Machine-learning estimates for known or invented materials (not simulated directly).

calcium magnesium nitride (0001) (P3̄m1) on top of germanium(100) (Fd3̄m)
functional: ML-r²SCAN+rVV10
remark: this method failed a lab check
ideal work of separation: 1.13 J/m2